Machine-learning estimates

the diamond(111)–NbPd3 interface was studied in ML-r2SCAN with HSE06 band edges (remark: this method failed a lab check), where its barrier height Φ_Bn equals 4.1 eV. Nb5Sb4 on β-Ga2O3(-201) was studied in ML-r2SCAN with HSE06 band edges (remark: this method failed a lab check), where its barrier height Φ_Bn equals 0.1 eV. Within ML-r2SCAN with HSE06 band edges, the GaSb(110)–LaPt5 interface (remark: this method failed a lab check) is found to have a barrier height Φ_Bn of 0.4 eV. RuO2 on c-BN(001) was studied in ML-r2SCAN with HSE06 band edges (remark: this method failed a lab check), where its barrier height Φ_Bn equals 4.3 eV. the Si(111)–Rh2Sn interface, with Y segregation was studied in ML-r2SCAN with HSE06 band edges (remark: this method failed a lab check), where its barrier height Φ_Bn equals 0.5 eV. Within ML-r2SCAN with HSE06 band edges, the Ga2AsSb(001)–HfRh interface (remark: this method failed a lab check) is found to have a barrier height Φ_Bn of 0.0 eV. ScNi2 on O-terminated diamond(111) was studied in ML-r2SCAN with HSE06 band edges (remark: this method failed a lab check), where its barrier height Φ_Bn equals 4.1 eV. the GaN(0001)–TaB interface was studied in ML-r2SCAN with HSE06 band edges (remark: this method failed a lab check), where its barrier height Φ_Bn equals 0.9 eV.